Estimates, from a fitted model

For each compound: ML-estimated lattice constant a [Å]; ML-estimated formation enthalpy [eV atom⁻¹]; ML-estimated thermal expansion coefficient [10⁻⁶/K]
RbTe₄Tl [No. 125] is 8.40, -0.42, 27.0
AgGaO₆Ti₂ [No. 221] is 4.699, -2.5, 7.3
K0.91Na0.09MnF3 [Pm-3m] is 4.424, -3.0, 17.6
FeGa₂.₈₈Ge₀.₁₂ [No. 136] is 6.70, -0.21, 13.7
InPtTe [No. 198] is 6.65, -0.53, 11.1
CCo₂Te₂Tm [No. 139] is 5.892, -0.48, 11.5
HfP [Fm-3m] is 5.234, -1.4, 9.6
Dy₃Ga₂ [No. 140] is 8.21, -0.61, 13.1
Eu₂PbPd₂ [No. 127] is 7.69, -0.78, 17.0
ErGaGe [I41md] is 4.299, -0.67, 14.3
YFe₁₁.₃₂Al₀.₆₈ [No. 139] is 8.95, -0.07, 10.9
Mg₀.₅Zn₀.₅S [No. 216] is 5.362, -1.4, 6.2
Pr2GeI2 [P-3m1] is 4.369, -1.4, 19.2
NSnY₃ [No. 221] is 4.705, -1.2, 10.6
PrAg3Ge2O7 [P63/mcm] is 9.36, -1.7, 8.7
Li₃S₄V [No. 217] is 7.14, -1.2, 23.1